Task: estimate the ML-r2SCAN result for the (10-11) facet of rhombohedral InIr3Sr2 in R-3m.
Answer: ΔE_H* (r2SCAN) -0.92 eV

Task: estimate the ML-HSE06 result for tetragonal Hf2O4Zn in I41/a.
Answer: estimated bandgap 0.56 eV

Task: estimate the ML-r2SCAN result for triclinic Cr3Cu2K2NpS7 in P1.
Answer: estimated bandgap 0.51 eV

Q: What does ML-r2SCAN give for the (2-10) surface of La8Ta7SiO31F in P1?
A: The surface energy σ is 1.05 J/m2.

Q: What does ML-r2SCAN give for triclinic Co4Nb2O11 in P-1?
A: The estimated bandgap is 0.72 eV.

Q: What does ML-r2SCAN give for monoclinic LuNbO4 in P2/c (300 K)?
A: The isotope-pure lattice thermal conductivity (LTC) is 5.2 W m-1 K-1.

Task: estimate the ML-r²SCAN+rVV10 with HSE06 band edges result for Ti(0001) on a Ta2O5(110) (B-type pentoxide type) substrate.
Answer: n-type SBH 0.58 eV

Task: estimate the ML-r2SCAN result for the Pb3Pt/a-HfO2 interface (remark: a learned potential made the glass).
Answer: rigid work of separation 0.25 J/m2

Task: estimate the ML-r²SCAN+rVV10 result for rhombohedral BiCuPt2Se5 in R-3m.
Answer: enthalpy of formation -0.34 eV atom⁻¹

Task: estimate the ML-r2SCAN result for the (13-2) facet of monoclinic Ba3Br2FO6Sc3 in Cc.
Answer: surface energy σ 0.77 J/m2

Task: estimate the ML-r²SCAN+rVV10 with HSE06 band edges result for CuAu(101) on an YAlO3(100) (orthorhombic perovskite type) substrate.
Answer: n-type SBH 3.61 eV

Q: What does ML-r2SCAN give for rhombohedral Ba2CuRhSn4 in R3?
A: The shear elastic modulus is 23.4 GPa.

Q: What does an ML model of a dielectric-dependent hybrid+SOC give for the BaSnO3/KTaO3 heterojunction, (001) orientation, at the in-plane lattice constant of PbSnO3 (remark: this method failed a lab check)?
A: The ΔEc (second layer relative to the first layer) is 0.67 eV.

Q: What does ML-r²SCAN+rVV10 give for rhombohedral RbLaO2(10-14) covered by bcc Na(100) (remark: this method failed a lab check)?
A: The W_sep is 0.32 J/m2.

Task: estimate the ML-r2SCAN result for orthorhombic LiS4Sc3 in Cmmm.
Answer: shear elastic modulus 58 GPa

Task: estimate the ML-r2SCAN result for orthorhombic AgInTi in Pmmn.
Answer: enthalpy of formation -0.12 eV atom⁻¹

Q: What does ML-HSE06 give for amorphous Si57Sc30Ti13 oxynitride with 36% N (remark: a learned potential made the glass)?
A: The estimated Eg including tail states is 3.34 eV.

Q: What does ML-HSE06 give for the (10-11) facet of rhombohedral Bi3Mn2O14Sb3 in R-3m (from the bulk band edges)?
A: The ionization energy is 5.64 eV.

Q: What does ML-r2SCAN give for orthorhombic CuS3ScSn in Pnma?
A: The high-frequency relative permittivity is 10.1.

Task: estimate the ML-r2SCAN result for the (01-15) facet of rhombohedral As2Au2CaGe2 in R-3m.
Answer: surface energy σ 0.44 J/m2

Task: estimate the ML-r2SCAN result for the (010) facet of orthorhombic AgBiO2 in Pna21 (from the bulk band edges).
Answer: ionization energy 5.19 eV

Task: estimate the ML-r2SCAN result for the (100) facet of tetragonal N2NbZr in I41/amd.
Answer: surface energy σ 1.47 J/m2

Task: estimate the ML-HSE06 result for orthorhombic CuEuO3 in Pnma.
Answer: estimated bandgap 1.40 eV

Q: What does ML-HSE06 give for In vacancy in In2Al3As5 in Cmc21 (remark: further charges may be stable)?
A: The ε(1+/0) − Ev is 0.46 eV.